Ca8Pd2Ga (R3m) by ML-r2SCAN → orientation-averaged linear expansion coefficient α(300 K) 17.1 ppm/°C
Ba4Ge5Ag (P21/m), (001) surface by ML-RPBE → CH3 adsorption energy (RPBE) 0.72 eV
Cu2HfTe2Se (C2/m), P on Te's site by ML-HSE06 (remark: further charges may be stable) → (+/0) charge transition level above the VBM 0.01 eV
AsH6N3O4SSi2 (Cc) by ML-r²SCAN+rVV10 → electron effective mass 1.05 m_0
amorphous Si0.15Te0.85 by ML-r²SCAN+D3 (remark: a learned potential made the glass) → energy of formation (E_form) 0.08 eV per atom
amorphous Hf0.68Mg0.27La0.05O1.705 by ML-r2SCAN (remark: a learned potential made the glass) → dielectric constant κ (static) 17.9
Li3Pb2Se6U (C2/m) by ML-r²SCAN+rVV10 → hole mass 0.80 m_0
Sc3In/AlGaAs2(001) Schottky contact by ML-r²SCAN with HSE06 band edges (remark: this method failed a lab check) → φBn 0.53 eV
AgCoF4 (P21/c) by ML-r²SCAN+U → ΔEf -1.86 eV per atom
Se6Tl8U (R-3), (0001) face by ML-r²SCAN+rVV10 → IP 4.06 eV
GaP0.375Sb0.625/In0.5Al0.375Ga0.125As on InP(001) by ML-HSE06 with spin–orbit coupling (remark: this method failed a lab check) → valence band step from In0.5Al0.375Ga0.125As to GaP0.375Sb0.625 0.60 eV
LaO3Sc (Pnma), (011) face by ML-r2SCAN → IP 5.16 eV
amorphous Fe0.32W0.14Nb0.07P0.47 by ML-r2SCAN (remark: a learned potential made the glass; the modulus is about 15% above a fully relaxed glass's) → tensile modulus 156 GPa
FeGa3 (P42/mnm), (211) face, from the bulk band edges by ML-HSE06 → IP 4.77 eV
CdGa18P18S (R3) by ML-r²SCANh → static εr 11.0
BiO3Rb (C2/m) by ML-r²SCAN+rVV10 → predicted energy gap 1.51 eV